Predictions of a model fitted to DFT (not simulated directly).

When a Nb(110) [Im-3m] contact to Ga4GeO8(20-1) [C2/m] is calculated with ML-r2SCAN+rVV10 with HSE06 band edges (remark: this method failed a lab check), the Schottky barrier to the conduction band is 0.42 eV.

We ran ML-r2SCAN+rVV10 with HSE06 band edges on a Cr(110) [Im-3m] contact to Ba2ZnBi2(110) [Ibam] (remark: this method failed a lab check) and found that its Schottky barrier to the conduction band is 0.07 eV.

We ran ML-r2SCAN+rVV10 with HSE06 band edges on a LaGa2(10-12) [P6/mmm] contact to MgB4(101) [Pnma], fit 2 (remark: this method failed a lab check) and found that its Schottky barrier to the conduction band is 0.74 eV.

When a ZrW2(110) [Fd-3m] contact to Ba3SiO5(112) [I4/mcm] is calculated with ML-r2SCAN+rVV10 with HSE06 band edges (remark: this method failed a lab check), the Schottky barrier to the conduction band is 1.74 eV.